Estimates, from a fitted model

For each compound: ML-estimated fundamental band gap [electron volts]; ML-estimated bulk modulus [gigapascals]; ML-estimated high-frequency dielectric constant; ML-estimated energy of formation [eV atom⁻¹]
ZnIn2Se3.66Te0.34 is 1.78 37.8 6.7 -0.69
AgHgAs0.95Sb0.05S3 is 1.94 31.8 7.7 -0.19
Rb2NaTbI6 (Fm-3m) is 3.58 12.6 3.4 -1.66
cubic Si3Sb0.2N3.8 (Fd-3m) is 4.25 263 5.1 -1.08
Ba3B1.46Bi0.54S6 is 2.46 34.3 5.1 -1.58
Sr1.92Ca0.08NiWO6 is 3.17 153 4.3 -2.63
Tl2InAlSe4 is 1.59 26.9 7.8 -0.69
cesium thulium oxide (CsTmO2) is 4.82 87 3.6 -3.03